Surrogate-model predictions

[ML-estimated r²SCAN+rVV10] HfN (100) (Fm-3m)/SrSn (001) (Cmcm) interface: work of separation = 1.11 J/m²
[ML-estimated r²SCAN+rVV10] CoAl (100) (Pm-3m)/MnIr (101) (P4/mmm) interface: work of separation = 5.32 J/m²
[ML-estimated r²SCAN+rVV10] TaB2 (10-12) (P6/mmm)/Li (110) (Im-3m) interface: work of separation = 2.58 J/m²
[ML-estimated r²SCAN+rVV10] Cd (0001)/Ru-terminated RuSi (111) stack (remark: this method has passed no lab check, and failed one on pairs that react): work of separation = 2.23 J/m²
[ML-estimated r²SCAN+rVV10] LaCu2 (0001) (P6/mmm)/ZnAl2O4 (111) (Fd-3m) interface (remark: this method failed a lab check: work of separation): work of separation = 3.01 J/m²
[ML-estimated r²SCAN+rVV10] TiRe (110) (Pm-3m)/Y6WO12 (10-11) (R-3) interface (remark: this method failed a lab check: work of separation): work of separation = 1.93 J/m²
[ML-estimated r²SCAN+rVV10] I4/mcm TiSb2(101) on I41/amd Sn(100): work of separation = 1.05 J/m²
[ML-estimated r²SCAN+rVV10] Al (100) (Fm-3m)/Zr5Si3 (10-10) (P6_3/mcm) interface: work of separation = 3.49 J/m²
[ML-estimated r²SCAN+rVV10] Ni3Si (110) (Pm-3m)/SrCaSn (100) (Pnma) interface (remark: this method failed a lab check: work of separation): work of separation = 2.18 J/m²
[ML-estimated r²SCAN+rVV10] CuBSe2 (103) (I-42d)/Sr3P2O8 (0001) (R-3m) interface: work of separation = 0.56 J/m²
[ML-estimated r²SCAN+rVV10] Fm-3m NiSi2(111) on P63/mmc Ta3AlC2(0001): work of separation = 3.86 J/m²
[ML-estimated r²SCAN+rVV10] TaO2 (101) (P4_2/mnm)/TiSb2 (110) (I4/mcm) interface: work of separation = 1.63 J/m²